Learned estimates of DFT results for possibly hypothetical materials (not calculations).

formula & symmetry & method & ΔH$_{f}$ [eV per atom] \\
\hline
rhombohedral ScBO$_{3}$ & R-3c & ML-HSE06 & -3.19 \\